Estimates for ideal, clean interfaces

ML-r2SCAN+rVV10 gives ReB<sub>2</sub> (11−20) with a Rh (111) overlayer (remark: this method has passed no lab check, and failed one on pairs that react) a W<sub>sep</sub> of 5.2 J/m2.
ML-r2SCAN+rVV10 gives V(110) on PtSi(210) (MnP structure) (remark: this method has passed no lab check, and failed one on pairs that react) a W<sub>sep</sub> of 3.9 J/m2.
ML-r2SCAN+rVV10 predicts that SrPd<sub>5</sub> (0001) (P6/mmm) covered by TiIr<sub>3</sub> (111) (Pm-3m) has a W<sub>sep</sub> of 4.4 J/m2.
ML-r2SCAN+rVV10 gives BaSnO<sub>3</sub> (100) (Pm-3m) covered by YSi<sub>2</sub> (10-11) (P6/mmm) (remark: this method failed a lab check: work of separation) a W<sub>sep</sub> of 1.7 J/m2.
ML-r2SCAN+rVV10 gives Ga<sub>2</sub>AsP (001) (P-4m2) [zincblende (100)] covered by Li<sub>2</sub>Te (111) (Fm-3m) a W<sub>sep</sub> of 0.7 J/m2.
ML-r2SCAN+rVV10 predicts that K<sub>3</sub>P (10-10) (P6<sub>3</sub>/mmc) covered by K<sub>2</sub>PdCl<sub>6</sub> (111) (Fm-3m) has a W<sub>sep</sub> of 1.3 J/m2.
ML-r2SCAN+rVV10 predicts that Zr<sub>3</sub>Te (110) (I-4) covered by Al (110) (Fm-3m) has a W<sub>sep</sub> of 3.9 J/m2.
ML-r2SCAN+rVV10 predicts that BaSiF<sub>6</sub> (11-20) (R-3m) covered by SrMg<sub>2</sub>Bi<sub>2</sub> (10-11) (P-3m1) has a W<sub>sep</sub> of 0.4 J/m2.